compound; symmetry; functional; predicted band gap [eV]
Mo3ScO6; Cmmm; ML-HSE06; 1.7